README: all listed values are machine-learned estimates of what the stated method would give and should not be cited as calculations or measurements. Some random noise has been added.

The predicted neutral-interstitial binding energy for the N_i defect added to a vacancy whose nearest neighbours include two Te in Si (Fd-3m), using surrogate HSE06, is 2.78 eV.
For substitutional S on the Si site at the boundary between Si(110) and a film of TiPt8 (remark: an idealized interface), the dopant segregation energy (positive if the dopant prefers the semiconductor interior to every interface site) at the surrogate r2SCAN level of theory is -1.6 eV.
If surrogate HSE06 is used for a vacancy left by a missing O atom paired with Fe occupying one Cu site at nearest-neighbour distance in cuprite Cu2O, the resulting association energy (energy released on pairing, with all species neutral) is 0.6 eV.
When an extra N atom between lattice sites at the amorphous Ti0.8Zr0.2O2/Ge(001) interface (remark: an idealized interface; a learned potential made the glass) is treated with surrogate r2SCAN, the interface segregation energy is about -2.15 eV.
We report the surrogate HSE06 binding energy (neutral pair relative to its separate neutral parts, positive if bound) for one In atom in place of a host Si atom adjacent to a vacancy on the Ge sublattice in SiGe, ordered as zinc blende (the real alloy is random) as 1.53 eV.
In surrogate HSE06, the neutral-pair binding energy associated with the nearest-neighbour configuration of the Si-on-O substitution and an extra vanadium atom between lattice sites in monoclinic HfO2 is 2.66 eV.
The surrogate HSE06 value of the neutral-pair binding energy for In2O3 (Ia-3) with Ge at a site normally held by In sitting right next to P at a site normally held by O is 0.8 eV.
The surrogate r2SCAN number for the interfacial work of separation (both surfaces relaxed, impurity retained by the one that binds it more strongly) of an overlayer of Sn(100) on rock salt-type VC(110) with H at a coverage of 0.81 ML at the buried interface (remark: not checked against measurements) is 0.45 J/m².
With surrogate r2SCAN, the energy of segregation (dopant at the optimal interface site minus dopant in the semiconductor) for interstitial Zn in the interfacial region of NbS/Si(001) (remark: an idealized interface) is -1.78 eV.
